melt-quenched amorphous SnO₂–SiO₂ (88 mol% SnO₂, 12 mol% SiO₂) was studied in ML-r2SCAN+rVV10 (remark: a learned potential made the glass), where its ΔE_form equals -1.85 eV/atom.